CsRb3Au2S6O24 [R-3m]; ML-r²SCAN; formation energy -1.39 eV/atom
Y₃Sc₇Si₄W₄ [P-3m1]; ML-r²SCAN; shear modulus 55 GPa
La₃Rb₆Cs₂FrF₁₈ [P1]; ML-r²SCAN; formation energy -3.54 eV/atom
Cs₃Fe₃B₄O₁₂ [P-1], (001)-oriented surface, from the bulk band edges; ML-r2SCAN+U; ionization potential (IP) 4.88 eV
amorphous Si78Ta22 oxynitride with 8% N; ML-r²SCAN (remark: a learned potential made the glass); static dielectric constant 5.95
Rh₃V₂MgAs₃ [Cc]; ML-r²SCAN; mh* 2.03 m0
a-HfTe₁.₂₂N₀.₅₂/WSe₂ monolayer interface; ML-r2SCAN with hybrid band edges (remark: a learned potential made the glass; this method failed a lab check); conduction band offset (insulator relative to the semiconductor) 0.92 eV
Au₂BaSb₂ [P4/mmm], single Sb ↔ Au site swap, charge: 0; ML-r²SCAN; antisite pair formation energy (nearby sites) 1.02 eV
AuFe₆In₄La₆N₃ [P6₃/mmc]; ML-r²SCAN; bulk modulus B 82 GPa
Co₄La₄CaSr₇O₂₀ [Fmmm]; ML-r2SCAN+U and HSE06; electronic contribution to the dielectric constant 4.36
MoTe₂ monolayer on a Bi (01-12) electrode; ML-r2SCAN+rVV10 with HSE06 band edges (remark: this method failed a lab check); electron injection barrier 0.51 eV
amorphous CoFeBP (atomic ratio Co:Fe:B:P = 57:11:18:14); ML-r²SCAN (remark: a learned potential made the glass; the modulus is about 15% above a fully relaxed glass's); tensile modulus 180 GPa
Na2V4O11 [C2/m], (100) surface; ML-r²SCAN; surface energy per unit area 0.34 J/m²
Pt3Mg on amorphous ZrO2; ML-r²SCAN (remark: a learned potential made the glass; this method failed a lab check); effective gate work function φm,eff 4.58 eV
amorphous Si59Y35Ti6 oxynitride with 30% N; an ML model of a learned potential; dens. 3.69 g cm⁻³
Ag₃In/H-terminated diamond (110) stack; ML-r2SCAN with HSE06 band edges (remark: this method failed a lab check); electron injection barrier 4.91 eV
Re (0001) on a MoB₂ (01−12) substrate; ML-r2SCAN+rVV10 (remark: this method failed a lab check); interface separation energy 4.33 J/m²
IrCuS₂ [R-3m]; ML-HSE; electronic contribution to the dielectric constant 8.7
Zr₂ScRbO₆ [P-31m]; ML-r²SCAN; static εr 12.1
Zn₃Pd₄V₂ [Immm], (103)-oriented surface; ML-r²SCAN; work function Φ 4.44 eV
ThSr₆BaO₁₇ [P2/c]; ML-r2SCAN, averaged at 300 K, over all directions; average hole effective mass 6.8 m0
Hf₉ScN₁₂ [C2/m], (10-2)-oriented surface; ML-r²SCAN; work function Φ 2.56 eV
La₅Ge₃Rh [P6₃/mcm], Rhᵢ diffusion, path: the easiest; ML-r2SCAN on a learned potential's paths; migration energy barrier 0.65 eV
Os(0001) on ZnO(11−20) (wurtzite structure); ML-r2SCAN+rVV10 with HSE06 band edges; electron injection barrier 0.21 eV